Surrogate-model predictions

* Ti(10-10) [P6_3/mmc] deposited on PbTiO3(100) [P4mm]: ML-predicted r2SCAN+rVV10 (remark: this method failed a lab check: work of separation) work of separation 3.4 J/m²
* GeSe(100) [Pnma] deposited on Ho2O2Se(01-11) [P-3m1]: ML-predicted r2SCAN+rVV10 work of separation 0.5 J/m²
* Lu(0001) [P6_3/mmc] deposited on YIr2(110) [Fd-3m]: ML-predicted r2SCAN+rVV10 work of separation 4.4 J/m²
* P63/mmc Cd(0001) on Fm-3m LuS(100): ML-predicted r2SCAN+rVV10 work of separation 1.1 J/m²
* Rb2PtC2(10-10) [P-3m1] deposited on HfSiO4(101) [I4_1/amd]: ML-predicted r2SCAN+rVV10 work of separation 0.7 J/m²
* P4/mmm TiAl(001) on P4/mmm NbIr(110): ML-predicted r2SCAN+rVV10 work of separation 5.8 J/m²
* P4/mmm BaNb4O6(001) on P63/mmc MnSb(10-10): ML-predicted r2SCAN+rVV10 work of separation 0.7 J/m²
* Pt(100) [Fm-3m] deposited on Zr3AlN(001) [Cmcm]: ML-predicted r2SCAN+rVV10 work of separation 5.8 J/m²
* Cd(10-10) [P6_3/mmc] deposited on V3Sn(110) [Pm-3n]: ML-predicted r2SCAN+rVV10 work of separation 2.9 J/m²
* TiIr3(100) [Pm-3m] deposited on Bi4Ge3O12(100) [I-43d]: ML-predicted r2SCAN+rVV10 (remark: this method failed a lab check: work of separation) work of separation 2.1 J/m²
* Cu2O(111) [Pn-3m] deposited on BaHCl(001) [P4/nmm]: ML-predicted r2SCAN+rVV10 work of separation 0.7 J/m²
* TiB2(10-12) [P6/mmm] deposited on TiPtSn(110) [F-43m]: ML-predicted r2SCAN+rVV10 (remark: this method failed a lab check: work of separation) work of separation 3.5 J/m²
* Cmcm YGe(010) on Fm-3m Ca(110): ML-predicted r2SCAN+rVV10 work of separation 1.5 J/m²
* film of K(110) on K-terminated cubic perovskite-structured KMgF3(001): ML-predicted r2SCAN+rVV10 (remark: this method failed a lab check: a work of adhesion's change between two substrates) work of separation 0.2 J/m²
* C2221 Y3TaO7(110) on P-3m1 AgScSe2(0001): ML-predicted r2SCAN+rVV10 work of separation 1 J/m²
* P63/mmc Sr(10-10) on P63/mmc LaSeF(0001): ML-predicted r2SCAN+rVV10 (remark: this method failed a lab check: work of separation) work of separation 1.4 J/m²
* Ti2N(110) [P4_2/mnm] deposited on NbGa3(112) [I4/mmm]: ML-predicted r2SCAN+rVV10 work of separation 3.5 J/m²
* film of Al3Sc(111) on tugarinovite-structured WO2(100): ML-predicted r2SCAN+rVV10 (remark: this method has passed no lab check, and failed one on pairs that react) work of separation 2.2 J/m²
* P-3m1 Ta2C(01-11) on Fm-3m Co2FeAl(110): ML-predicted r2SCAN+rVV10 work of separation 4 J/m²
* Y(0001) on ZrC(110) (rock salt structure): ML-predicted r2SCAN+rVV10 (remark: this method has passed no lab check, and failed one on pairs that react) work of separation 3.9 J/m²
* HfH2(101) [I4/mmm] deposited on YSi2(103) [I4_1/amd]: ML-predicted r2SCAN+rVV10 work of separation 1.8 J/m²
* Pm-3m Ti3AlC(111) on R-3m La2GeI2(0001): ML-predicted r2SCAN+rVV10 (remark: this method failed a lab check: work of separation) work of separation 0.7 J/m²
* La2O2Te(103) [I4/mmm] deposited on Na2PtO2(001) [Immm]: ML-predicted r2SCAN+rVV10 work of separation 1 J/m²
* ZnGa2Te4(001) [I-4] deposited on InGaO3(11-20) [P6_3/mmc]: ML-predicted r2SCAN+rVV10 work of separation 1.3 J/m²
* NdMg2(100) [Fd-3m] deposited on K2MgH4(001) [I4/mmm]: ML-predicted r2SCAN+rVV10 (remark: this method failed a lab check: work of separation) work of separation 0.5 J/m²
* Pd2Si(10-10) [P-62m] deposited on VTc(110) [Pm-3m]: ML-predicted r2SCAN+rVV10 work of separation 4.1 J/m²
* ZrAl3(001) [I4/mmm] deposited on Ac(100) [Fm-3m]: ML-predicted r2SCAN+rVV10 work of separation 2.3 J/m²
* BaMg2Sb2(0001) [P-3m1] deposited on GaAs(100) [F-43m]: ML-predicted r2SCAN+rVV10 work of separation 0.9 J/m²
* BaZrO3(100) [Pm-3m] deposited on Mg3NF3(100) [Pm-3m]: ML-predicted r2SCAN+rVV10 work of separation 2.7 J/m²
* ScAs(100) [Fm-3m] deposited on Sb2S3(100) [Pnma]: ML-predicted r2SCAN+rVV10 (remark: this method failed a lab check: work of separation) work of separation 0.5 J/m²
* WC(11-20) [P-6m2] deposited on BaF2(111) [Fm-3m]: ML-predicted r2SCAN+rVV10 (remark: this method failed a lab check: work of separation) work of separation 0.8 J/m²
* AlSb(100) [F-43m] deposited on Fe3Al2Si3(001) [P-1]: ML-predicted r2SCAN+rVV10 work of separation 2.6 J/m²